Estimated by a model fitted to DFT

crystal & functional & remark & W_sep [J m-2] \\
\hline
Ru(10-10)/NbAu2(11-20) interface & ML-predicted r2SCAN+rVV10 & - & 4.85 \\
Sc5Si3(10-10)/BaSrTi2O6(100) [perovskite (110)] interface & ML-predicted r2SCAN+rVV10 & this method failed a lab check: work of separation & 2.55 \\
Hf(0001) on top of Sn-terminated CaSnO3(010) & ML-predicted r2SCAN+rVV10 & this method failed a lab check: a work of adhesion's change between two substrates & 4.96 \\
hexagonal NbN(10-12)/Ba2In2O5(100) interface & ML-predicted r2SCAN+rVV10 & this method failed a lab check: work of separation & 5 \\
MgAu(111)/PbBi2S4(001) interface & ML-predicted r2SCAN+rVV10 & this method failed a lab check: work of separation & 1.09 \\
AlB2(0001)/Ta2N(0001) interface & ML-predicted r2SCAN+rVV10 & - & 7.01 \\
bcc W(110)/SnO2(100) interface & ML-predicted r2SCAN+rVV10 & this method failed a lab check: work of separation & 3.33 \\
Cd(0001)/Ni3C(10-14) interface & ML-predicted r2SCAN+rVV10 & - & 2.88 \\
TiTc(100)/Cu3Al(100) interface & ML-predicted r2SCAN+rVV10 & - & 3.56 \\
R-3 MnTiO3(0001) on Fm-3m BaF2(111) & ML-predicted r2SCAN+rVV10 & - & 0.79 \\
Pd5B2(100)/Yb(111) interface & ML-predicted r2SCAN+rVV10 & - & 3.11 \\
Rh(001) on Co-ended CoSi(111) (FeSi structure) & ML-predicted r2SCAN+rVV10 & this method has passed no lab check, and failed one on pairs that react & 4.6 \\
TiW(100) [bcc (100)]/CoB(001) interface & ML-predicted r2SCAN+rVV10 & - & 4.88 \\
FePt(100)/NbGa3(112) interface & ML-predicted r2SCAN+rVV10 & - & 3.75 \\
NaInSe2(10-14)/Li2S(110) interface & ML-predicted r2SCAN+rVV10 & - & 0.68 \\
KTaO3(110)/Ba3V2O8(01-12) interface & ML-predicted r2SCAN+rVV10 & - & 1.15 \\